Properties predicted by machine learning for materials that may not exist (not simulated directly)

Formula; Space group; Theory; Hole effective mass mh* [m_0]
monoclinic PbAc2Br8; C2/m, no. 12; ML-r²SCAN+rVV10; 1.93
cubic KSrCl3; Pm-3m, no. 221; ML-r²SCAN+U+rVV10; 2.42
monoclinic Na5Ag5Br2F8; C2, no. 5; ML-r2SCAN; 2.49
rhombohedral CsK4RbH8F4; R3, no. 146; ML-r²SCAN+U+rVV10; 5.6
Rb2NaIn3Ag6Br6Cl12; Fmm2; ML-r²SCAN+rVV10; 1.37
Cs3AuO; Pnma; ML-r2SCAN; 5.0
KPbInF6; P1; ML-r²SCAN+U; 4.5
monoclinic Na3BiMg2O6; C2/m, no. 12; ML-r2SCAN; 4.7
BaSrTiF6; P4/nmm; ML-r²SCAN+U; 23.1
MgWO4·H2O; C2/c; ML-r2SCAN; 6.3
orthorhombic C4H8Cl4Al2Sn; Pbcn, no. 60; ML-r²SCAN+rVV10; 4.5
monoclinic ZnZrN2; P21/c, no. 14; ML-r2SCAN; 0.78
rhombohedral Cs2PuI6; R3, no. 146; ML-r²SCAN+rVV10; 2.55
tetragonal Hg2HI2F; P-4m2, no. 115; ML-r²SCAN+rVV10; 0.92
LiV2O2F2; I41md; ML-r²SCAN+U; 5.4
triclinic C7H5N3O6; P-1, no. 2; ML-r²SCAN+rVV10; 7.3
tetragonal MgMnInO4; P4122, no. 91; ML-r²SCAN+U; 5.7
monoclinic Cu2MgP2O8; C2/m, no. 12; ML-r2SCAN; 5.7
monoclinic PbCo2(HPO4)(PO4)(OH)·H2O; P21/m, no. 11; ML-r²SCAN+U; 10.4
monoclinic Fr2MoBr3Cl3; C2/c, no. 15; ML-r²SCAN+U+rVV10; 4.7
monoclinic C7H3SiO6U; P21/c, no. 14; ML-r²SCAN+rVV10; 10.5
orthorhombic LuVFeAsO8; C2221, no. 20; ML-r²SCAN+U; 7.0
C15Ag11N3O3; Cc; ML-r²SCAN+rVV10; 1.16
orthorhombic NaTlIn2Ag2F15; Immm, no. 71; ML-r2SCAN; 4.7